AgInS2 (silver indium sulfide) [R-3m, No. 166], tin at the indium position, under the most favorable growth conditions for the defect
functional: ML-r²SCAN with HSE06 band edges
remark: further charges may be stable
E_form (E_F at midgap): -0.15 eV

SnCdCu2Se2Te2 [C2, No. 5], aluminum at the tin position, under the most favorable growth conditions for the defect
functional: ML-r²SCAN with HSE06 band edges
remark: further charges may be stable
E_form (E_F at midgap): 0.41 eV

SbO5As [P212121, No. 19], carbon at the antimony position, under the most favorable growth conditions for the defect
functional: ML-r²SCAN with HSE06 band edges
remark: further charges may be stable
E_form (E_F at midgap): 3.57 eV

BaAcPaCuMo2O10 [R3m], Nd on Mo's site, in the growth that favours it most
functional: ML-r²SCAN with HSE06 band edges
remark: further charges may be stable
E_form (E_F at midgap): 2.45 eV

Cd3ZnTe4 [I-42m], interstitial H
functional: an ML model of the study of a defect (r²SCAN, against HSE06's band edges)
remark: further charges may be stable
defect formation energy (DFE) with E_F at the center of the band gap, under defect-favoring growth conditions: 1.98 eV

SrSiAs2 [P2/m, No. 10], arsenic self-interstitial, under the most favorable growth conditions for the defect
functional: ML-r²SCAN with HSE06 band edges
remark: further charges may be stable
E_form (E_F at midgap): 1.34 eV

ordered In0.25Ga0.75P [P-43m, No. 215], arsenic at the gallium position
functional: an ML model of the study of a defect (r²SCAN, against HSE06's band edges)
remark: further charges may be stable
defect formation energy (DFE) with E_F at the center of the band gap, under defect-favoring growth conditions: 1.70 eV

SbAs [P63mc], interstitial As, in the growth that favours it most
functional: ML-r²SCAN with HSE06 band edges
remark: further charges may be stable
E_form (E_F at midgap): 1.50 eV

Cs2NiP2 [Cmcm], O on P's site, in the growth that favours it most
functional: ML-r²SCAN+rVV10 with HSE06 band edges
remark: further charges may be stable
E_form (E_F at midgap): 1.87 eV

InAl3As4 [P-43m], Zn on As's site, in the growth that favours it most
functional: ML-r²SCAN with HSE06 band edges
remark: further charges may be stable
E_form (E_F at midgap): 2.89 eV

ZnO [P63mc], interstitial Mg
functional: an ML model of the study of a defect (r²SCAN, against HSE06's band edges)
remark: further charges may be stable
defect formation energy (DFE) with E_F at the center of the band gap, under defect-favoring growth conditions: 0.65 eV

Ti3Bi6TeO18 [P1, No. 1], niobium at the titanium position, under the most favorable growth conditions for the defect
functional: ML-r²SCAN with HSE06 band edges
remark: further charges may be stable
E_form (E_F at midgap): 0.41 eV